Machine-learning estimates, not calculations

Q: What does estimated HSE06 give for P at a site normally held by B adjacent to the Cu interstitial in cubic BN?
A: The Fermi-level-dependent binding energy at the valence band's top is -2.59 eV.

Task: estimate the ML-estimated HSE06 result for the nearest-neighbour configuration of the Cu interstitial and F occupying one O site in bixbyite Sc2O3.
Answer: binding energy, neutral complex from neutral partners 1.29 eV